monolayer ZrSe2 contacted by TiC(100) by ML-r²SCAN+rVV10 with HSE06 band edges (remark: this method failed a lab check) => Schottky barrier Φn 0.25 eV
monolayer Bi2Te3 contacted by Pt3Sn(111) by ML-r²SCAN+rVV10 with HSE06 band edges (remark: this method failed a lab check) => Schottky barrier Φn -0.49 eV
monolayer MoTe2 on Au(111) by ML-r²SCAN+rVV10 with HSE06 band edges (remark: this method failed a lab check) => Schottky barrier Φn 0.62 eV
monolayer ZrSe2 contacted by Rh(100) by ML-r²SCAN+rVV10 with HSE06 band edges (remark: this method failed a lab check) => Schottky barrier Φn 0.40 eV
monolayer PdSe2 contacted by CoSi2(111) by ML-r²SCAN+rVV10 with HSE06 band edges (remark: this method failed a lab check) => Schottky barrier Φn 1.02 eV
monolayer GeSe contacted by IrTe2 by ML-r²SCAN+rVV10 with HSE06 band edges (remark: this method failed a lab check) => Schottky barrier Φn 1.53 eV
monolayer SnS on Re(0001) by ML-r²SCAN+rVV10 with HSE06 band edges (remark: this method failed a lab check) => Schottky barrier Φn 0.91 eV
monolayer GaTe contacted by TaN(110) by ML-r²SCAN+rVV10 with HSE06 band edges (remark: this method failed a lab check) => Schottky barrier Φn 0.66 eV
monolayer BiOBr on Tl(0001) by ML-r²SCAN+rVV10 with HSE06 band edges (remark: this method failed a lab check) => Schottky barrier Φn -0.52 eV
monolayer MoS2 contacted by Zn(0001) by ML-r²SCAN+rVV10 with HSE06 band edges (remark: this method failed a lab check) => Schottky barrier Φn 0.37 eV
monolayer GeS contacted by Re(0001) by ML-r²SCAN+rVV10 with HSE06 band edges (remark: this method failed a lab check) => Schottky barrier Φn 0.96 eV
monolayer ZrS2 on Nb(100) by ML-r²SCAN+rVV10 with HSE06 band edges (remark: this method failed a lab check) => Schottky barrier Φn 0.65 eV